formula	space group	system	method	remark	result
cubic zirconium zinc nitride Zr$_3$ZnN	Pm$\bar{3}$m	-	ML-PBEsol	-	bulk resistivity at room temperature 43.8 uOhm cm
TiSe$_2$ contact to ML PtSe$_2$	-	-	ML-r2SCAN+rVV10 with HSE06 band edges	this method failed a lab check	n-type Schottky barrier height 1.24 eV
amorphous (Ta$_2$O$_5$)$_{0.399}$(HfO$_2$)$_{0.448}$(TiO$_2$)$_{0.154}$	-	-	ML-r2SCAN+rVV10	a learned potential made the glass	Young's modulus 108 GPa
orthorhombic Y$_3$Mg$_9$Ag$_2$ intermetallic	Immm	(001) face	ML-r²SCAN	-	E$_{surf}$ 0.95 J m⁻²
Pnma GeSe(001)/P2$_1$/c As$_2$Se$_3$(010) junction	-	-	ML-r2SCAN+rVV10 with HSE06 band edges	-	VBO (GeSe − As$_2$Se$_3$) 0.81 eV
amorphous Si67Nb26B7 oxide	-	-	ML-r2SCAN+rVV10	a learned potential made the glass	ΔE$_{form}$ -2.89 eV per atom
monoclinic Cu$_2$CdSiTeSe$_3$	Cm	Cu$_{\mathrm{i}}$ diffusion, ion charge: 1, path: the easiest	ML-HSE06 on a learned potential's paths	-	E$_m$ 0.21 eV
monoclinic CuNbO6W	P21, monoclinic	-	ML-r²SCAN	-	incompressibility 112 GPa
rhombohedral lutetium silver oxide LuAgO$_2$	R$\bar{3}$m	-	ML-r2SCAN+U	-	estimated band-gap energy 2.70 eV
amorphous Hf51Ga38W11 oxide	-	-	ML-r2SCAN+rVV10	a learned potential made the glass	ΔE$_{form}$ -2.92 eV per atom
triclinic BaCaTi$_2$Te$_2$O$_{12}$	P$\bar{1}$	temperature: 300	ML-r²SCAN	-	mean κ$_{lat}$ at room temperature with no phonon–isotope scattering (r2SCAN phonon BTE) 2.94 W/mK
orthorhombic Ca$_4$SiN	Cmcm	V$_{\mathrm{N}}$ (q = 0), N-rich chemical potentials	ML-r2SCAN+rVV10	-	defect formation enthalpy ΔH$_f$ 3.35 eV
Pt(111) in contact with Y$_2$O$_3$(110)	-	-	ML-r2SCAN+rVV10 with HSE06 band edges	-	n-type Schottky barrier height 3.10 eV
amorphous La74Ti19Y7 oxide	-	-	ML-r2SCAN+rVV10	a learned potential made the glass	gravimetric density 5.84 g cm⁻³
fcc ruthenium	-	dilute Ga solute	ML-r²SCAN	-	impurity solution energy relative to its pure element -0.33 eV
monoclinic Ga$_5$Zn$_5$Cu$_2$Au$_8$ intermetallic	P2/c	(010) face	ML-r²SCAN	-	E$_{ads}$(F) from r2SCAN -0.67 eV
orthorhombic sodium arsenide NaAs	P2$_1$2$_1$2$_1$	V$_{\mathrm{As}}$ (q = 0), As-rich chemical potentials	ML-r²SCAN	-	defect formation enthalpy ΔH$_f$ 1.53 eV
Ca3Fe3TaGe2O14	P321	(10-10) surface	ML-r²SCAN	-	ionisation energy 6.46 eV
monoclinic barium vanadium nitride Ba$_2$VN$_3$	C2/c	-	ML-r²SCAN	-	hole effective mass 2.11 mₑ
SrCuAuLa2	I-4m2	-	ML-r²SCAN	-	estimated band-gap energy 0.00 eV
monoclinic calcium iron germanide Ca$_3$Fe$_2$Ge$_4$	C2/m	(001) face	ML-r²SCAN	-	E$_{vac}$ − E$_F$ 3.35 eV
amorphous Si41Y37Ca22 oxynitride with 32% N	-	-	ML-r2SCAN with HSE06's shift	a learned potential made the glass; this method failed a lab check	estimated Tauc bandgap E$_g$ 4.35 eV
amorphous (Nb$_2$O$_5$)$_{0.379}$(TiO$_2$)$_{0.621}$	-	-	ML-r2SCAN+rVV10	a learned potential made the glass	gravimetric density 4.22 g cm⁻³
orthorhombic Tl$_2$BeF$_4$ (thallium fluoroberyllate)	Pnma	(100) face	ML-r²SCAN	-	ionisation energy 6.54 eV